{"compound": "Si32Sr4O56.4N7.7 glass", "method": "an ML model of a learned potential", "density ρ [g/cm3]": 2.60}
{"compound": "hexagonal FeSn2 (iron distannide)", "space_group": "P6_222", "system": "(0001) facet", "method": "ML-r2SCAN", "WF [eV]": 4.25}
{"compound": "orthorhombic SrGa2 (strontium digallide)", "space_group": "Cmce", "system": "(Sr_Ga + Ga_Sr) defect complex, charge: 0", "method": "ML-r2SCAN+rVV10", "defect formation energy E_form of a closely spaced antisite pair [eV]": 3.21}
{"compound": "zinc blende beryllium telluride", "system": "Al_{Be}, under the most favorable growth conditions for the defect", "method": "ML-r2SCAN with HSE06 band edges", "remark": "further charges may be stable", "energy of defect formation with the Fermi level at the gap centre [eV]": 0.69}